ML estimates for real and hypothetical materials (not simulated directly):

We ran ML-r2SCAN+rVV10 on ordered Sr₀.₅Ca₀.₅AgCl₃ (R3) (remark: without LO-TO splitting) and found that its highest Γ-point phonon frequency is 259 1/cm.